Learned estimates of DFT results:

Compound, Space group, System, Method, Remark, Result
Ti₆₉B₃₁ glass (density 3.013 g/cm³), -, -, ML-r2SCAN, a learned potential made the glass, static relative permittivity 16.8
cubic C₄LuMo₂Rh₃Sm₂, "Pm3̄m, No. 221", (111) surface plane, ML-r2SCAN+rVV10, -, electron work function 3.65 eV
orthorhombic Al₅AsO₁₀, "Pmn2₁, No. 31", (230) surface plane, ML-r2SCAN, -, ionisation energy 7.43 eV
trigonal CdCl₆KTl, "P312, No. 149", -, ML-r2SCAN+rVV10, -, conduction-band effective mass 1.01 m_e
triclinic Mg₂Pd₅V₃, "P1̄, No. 2", -, ML-r2SCAN+U, -, modulus of elasticity in shear 51 GPa
CuZn (110)/Pt₂Si (100), -, -, ML-r2SCAN+rVV10, this method failed a lab check, work of separation 3.01 J m⁻²
Rh, Fm-3m, dilute As solute, ML-r2SCAN, -, enthalpy of solution from the pure element -0.21 eV
"largely disordered PtSc/a-HfO₂, with 4.5 interfacial O atoms per nm²", -, -, ML-r2SCAN, a learned potential made the glass; this method failed a lab check, effective work function (EWF) 3.77 eV